crystal & symmetry & method & E$_{vac}$ − E$_{F}$ [eV] \\
\hline
TaNiB$_{2}$(100) slab & I4$_{1}$/amd & ML-r²SCAN & 4.63 \\